* AlGaSb2 (P-3c1): ML-r2SCAN+rVV10 (remark: without LO-TO splitting) top optical phonon 321 cm-1
* rhombohedral Ca3YRhO6 (R-3c, #167): ML-r2SCAN meta-GGA (remark: without LO-TO splitting) top optical phonon 625 cm-1
* tetragonal Th2N2S (I4/mmm, #139): ML-r2SCANh (remark: without LO-TO splitting) top optical phonon 547 cm-1
* monoclinic InAlS3 (Cc, #9): ML-r2SCAN meta-GGA (remark: without LO-TO splitting) top optical phonon 484 cm-1
* triclinic Ca3SiO4Cl2 (P-1, #2): ML-r2SCAN meta-GGA (remark: without LO-TO splitting) top optical phonon 973 cm-1
* triclinic Li2C6H4O8S2·2H2O (P-1, #2): ML-r2SCAN+rVV10 (remark: without LO-TO splitting) top optical phonon 3603 cm-1
* triclinic Cr2Ni2IOF12 (P-1, #2): ML-r2SCAN+U (remark: without LO-TO splitting) top optical phonon 744 cm-1
* Ru2VO3(PO4) (Cm): ML-r2SCAN+U (remark: without LO-TO splitting) top optical phonon 1022 cm-1
* ZrGa2Ag5S8 (R-3m): ML-r2SCAN+rVV10 (remark: without LO-TO splitting) top optical phonon 350 cm-1
* monoclinic TlAuBr3 (C2/m, #12): ML-r2SCAN+rVV10 (remark: without LO-TO splitting) top optical phonon 245 cm-1
* Ba2ScPaS6 (P21/c): ML-r2SCAN+rVV10 (remark: without LO-TO splitting) top optical phonon 401 cm-1
* Ta3B2S (P-3m1): ML-r2SCAN+rVV10 (remark: without LO-TO splitting) top optical phonon 698 cm-1
* triclinic K3Rb8NaTl3InF24 (P-1, #2): ML-r2SCAN meta-GGA (remark: without LO-TO splitting) top optical phonon 481 cm-1
* hexagonal RbTi3NbO9 (P-6c2, #188): ML-r2SCAN meta-GGA (remark: without LO-TO splitting) top optical phonon 900 cm-1
* tetragonal KNaLiPS4 (I-4, #82): ML-HSEsol (remark: without LO-TO splitting) top optical phonon 551 cm-1
* orthorhombic Mn(SO2)2(BiF6)2 (Fdd2, #43): ML-r2SCAN+U (remark: without LO-TO splitting) top optical phonon 1350 cm-1
* orthorhombic SrCuLaSe3 (Cmcm, #63): ML-r2SCAN+rVV10 (remark: without LO-TO splitting) top optical phonon 190 cm-1
* monoclinic Si7Sn8GeO32 (P21/c, #14): ML-r2SCAN meta-GGA (remark: without LO-TO splitting) top optical phonon 1015 cm-1
* trigonal Cs2Zr2Ag4SnF18 (P-3m1, #164): ML-r2SCAN meta-GGA (remark: without LO-TO splitting) top optical phonon 598 cm-1
* CuAlGeSe4 (Fdd2): ML-r2SCAN+U (remark: without LO-TO splitting) top optical phonon 367 cm-1
* Ca3MgNb2S9 (P4/mmm): ML-r2SCAN+U (remark: without LO-TO splitting) top optical phonon 439 cm-1
* BaAg2Sb4Pd3S12 (Pban): ML-r2SCAN meta-GGA (remark: without LO-TO splitting) top optical phonon 376 cm-1
* orthorhombic CuPt2LuO6 (Cmmm, #65): ML-r2SCAN meta-GGA (remark: without LO-TO splitting) top optical phonon 689 cm-1
* orthorhombic BaMgTeN (Cmcm, #63): ML-r2SCAN+rVV10 (remark: without LO-TO splitting) top optical phonon 837 cm-1
* LiBiO2 (Fd-3m): ML-HSEsol (remark: without LO-TO splitting) top optical phonon 492 cm-1
* SrMg3In (R3m): ML-r2SCAN meta-GGA (remark: without LO-TO splitting) top optical phonon 254 cm-1
* monoclinic Mg2InSnAs3 (C2/m, #12): ML-r2SCAN+rVV10 (remark: without LO-TO splitting) top optical phonon 288 cm-1
* Bi3GaSi6O18 (P213): ML-r2SCAN meta-GGA (remark: without LO-TO splitting) top optical phonon 1163 cm-1
* triclinic KAg23S8F8 (P1, #1): ML-r2SCAN meta-GGA (remark: without LO-TO splitting) top optical phonon 365 cm-1
* La2BiNiO6 (P-1): ML-HSEsol (remark: without LO-TO splitting) top optical phonon 580 cm-1
* monoclinic RbMg2Nb3O12 (P21/c, #14): ML-r2SCAN+U (remark: without LO-TO splitting) top optical phonon 1114 cm-1
* K6Li4Ca3C6O21 (P21): ML-r2SCAN meta-GGA (remark: without LO-TO splitting) top optical phonon 1530 cm-1